ML-r2SCAN gives RuSc<sub>15</sub>W<sub>16</sub> in Cm, monoclinic a cohesive energy of 6.09 eV/atom.